Surrogate-model predictions

| Formula | Theory | Remark | Work of separation [J/m²] |
|---|---|---|---|
| Li-terminated LiAlO2 (101) covered by Tl (0001) | ML-r2SCAN+rVV10 | this method failed a lab check: a work of adhesion's change between two substrates | 0.37 |
| Mn3Ga (001) [I4/mmm] covered by Au (100) [Fm-3m] | ML-r2SCAN+rVV10 | - | 3.4 |
| La(001) on Y2Si2O7(110) (thortveitite structure) | ML-r2SCAN+rVV10 | this method failed a lab check: a work of adhesion's change between two substrates | 1.17 |
| Bi2SiO5 (110) [Cmc21] covered by MnPd (001) [P4/mmm] | ML-r2SCAN+rVV10 | this method failed a lab check: work of separation | 1.79 |
| InSe (0001) [P63/mmc] covered by ThO2 (111) [Fm-3m] | ML-r2SCAN+rVV10 | - | 0.51 |
| TiSi2 (010) [Fddd] covered by HfC (100) [Fm-3m] | ML-r2SCAN+rVV10 | - | 2.22 |
| P4mm BaTiO3(100) on R-3m TlSbTe2(10-14) | ML-r2SCAN+rVV10 | - | 0.53 |
| Au (110) [Fm-3m] covered by Co2MnSn (110) [Fm-3m] | ML-r2SCAN+rVV10 | - | 2.79 |
| CuGaS2 (101) [I-42d] covered by La2O3 (110) [Ia-3] | ML-r2SCAN+rVV10 | - | 1.11 |
| CaSnO3 (100) [Pnma] covered by CaBr2 (010) [Pnnm] | ML-r2SCAN+rVV10 | - | 0.92 |
| Nb4AlC3 (0001) [P63/mmc] covered by ScAl3 (100) [Pm-3m] | ML-r2SCAN+rVV10 | - | 3.9 |
| Fm-3m MgSe(100) on Fm-3m NaH(100) | ML-r2SCAN+rVV10 | - | 0.37 |
| TiSe2 (0001) [P-3m1] covered by LaMg2 (111) [Fd-3m] | ML-r2SCAN+rVV10 | - | 1.99 |
| CaTiO3 (001) [Pnma] covered by Co2MnGa (110) [Fm-3m] | ML-r2SCAN+rVV10 | this method failed a lab check: work of separation | 1.69 |
| ZrH2 (101) [I4/mmm] covered by Ir3Ge7 (100) [Im-3m] | ML-r2SCAN+rVV10 | - | 2.26 |
| BeTe (111)B [F-43m] covered by LaCu2 (10-11) [P6/mmm] | ML-r2SCAN+rVV10 | this method failed a lab check: work of separation | 1.45 |
| MgB7 (011) [Imma] covered by Xe (110) [Fm-3m] | ML-r2SCAN+rVV10 | - | 0.26 |
| Zr5Te4 (100) [I4/m] covered by NbIr3 (110) [Pm-3m] | ML-r2SCAN+rVV10 | - | 3.54 |
| Pmn21 TaIrTe4(001) on Fm-3m Ni(100) | ML-r2SCAN+rVV10 | - | 1.75 |
| Au (110) [Fm-3m] covered by TiAl (110) [P4/mmm] | ML-r2SCAN+rVV10 | - | 3.29 |
| NaRhO2 (0001) [R-3m] covered by BaPd (111) [Cmcm] | ML-r2SCAN+rVV10 | this method failed a lab check: work of separation | 0.92 |
| P4/mbm Ta3B2(100) on Fd-3m C(111) | ML-r2SCAN+rVV10 | this method failed a lab check: work of separation | 5.43 |
| P21/m Nb2Se3(10-1) on Immm Sr2PdO3(001) | ML-r2SCAN+rVV10 | this method failed a lab check: work of separation | 0.57 |
| Pna21 MgSiN2(010) on I4/mcm Ba3SiO5(001) | ML-r2SCAN+rVV10 | - | 1.49 |